These calculated values have been blurred a little, so none is exact

Compound & Symmetry & System & Functional & Remark & Result \\
\hline
monoclinic HfO2 & P21/c & nearest-neighbor pair of a hydrogen interstitial and tungsten at a hafnium site & approximate HSE06 & - & thermodynamic charge transition level (+2/+1) from the valence band 3.4 eV \\
HfZrO4 & Pc & F on O's site next to Y on Hf's site, an ordered alloy & approximate HSE06 & - & ε(+1/0) referenced to the valence band edge 0.64 eV \\
InGaZnO4 & P2/m & complex of substitutional Mg on the Zn sublattice and a V_In vacancy, an ordered alloy & approximate HSE06 & the host may rearrange around Mg_Zn–v_In(0); Mg_Zn–v_In(-2) can rearrange into a lower defect; Mg_Zn–v_In can rearrange into a lower defect & 0/-2 thermodynamic level (from VBM) 1.18 eV \\
zinc-blende GaAs & - & Sn_Ga substitution next to an arsenic vacancy & approximate HSE06 & Sn_Ga–v_As(-1) can rearrange into a lower defect; Sn_Ga–v_As can rearrange into a lower defect & (0/-1) level measured from the valence band maximum 0.63 eV \\
beta-Si3N4 & P63/m & V_Si-H_i complex & approximate HSE06 & the host may rearrange around v_Si–H_i(-1) & -1/-3 level relative to the VBM 2.3 eV \\
baddeleyite (ZrO2) & - & N-on-O substitution and Nb substituting for Zr on neighbouring sites & approximate HSE06 & - & +3/0 charge-state transition energy above the VBM 1.48 eV \\
zinc-blende ZnS & F-43m & Na on the Zn site next to a vacant S site & approximate HSE06 & - & +1/-1 level relative to the VBM 1.37 eV \\
rhombohedral LaAlO3 & - & Mg_Al-V_La pair & approximate HSE06 & the host may rearrange around Mg_Al–v_La(+1); a lower state of Mg_Al–v_La(+1) may be missing; the host may rearrange around Mg_Al–v_La(0) & +1/0 level, VBM-referenced 0.44 eV \\
α-Al2O3 & R-3c & Zr atom occupying an Al site & approximate HSE06 & - & E(0/-1) − E_VBM 7.81 eV \\
rutile SnO2 & - & N on O's site next to Sb on Sn's site & approximate HSE06 & N_O–Sb_Sn(+6) may not be converged; the host may rearrange around N_O–Sb_Sn(+6) & position of the +6/+1 level above the VBM 0.54 eV \\
α-BeO & - & substitutional Li on the Be site paired with one F atom in place of a host O atom at nearest-neighbour distance & approximate HSE06 & - & ε(+1/0) − E_V 0.01 eV \\
argutite (GeO2) & - & Si on the Ge sublattice with the N-on-O substitution as its nearest neighbour & approximate HSE06 & N_O–Si_Ge(+5) may not be converged; N_O–Si_Ge(+4) has rearranged away from the named sites & ε(+5/+4) referenced to the valence band edge 0.55 eV \\
α-GaN & - & Al on Ga's site next to Mn on Ga's site & approximate HSE06 & - & E(0/-1) − E_VBM 1.81 eV \\
quartz (SiO2) & P3221 & Sn on the Si site next to a V_Si vacancy & approximate HSE06 & Sn_Si–v_Si(-2) can rearrange into a lower defect; Sn_Si–v_Si(-2) may not be converged; Sn_Si–v_Si(-4) may not be converged; Sn_Si–v_Si can rearrange into a lower defect & location of ε(-2/-4) above the valence band edge 5.7 eV \\
zircon-type ZrSiO4 & - & Al on the Si sublattice as a nearest neighbour of Y at a site normally held by Zr & approximate HSE06 & - & location of ε(-1/-2) above the valence band edge 1.09 eV \\
β-Ga2O3 & C2/m & single Ca atom replacing Ga paired with the Zr_Ga substitutional defect at nearest-neighbour distance & approximate HSE06 & - & ε(+1/0) referenced to the valence band edge 0.95 eV \\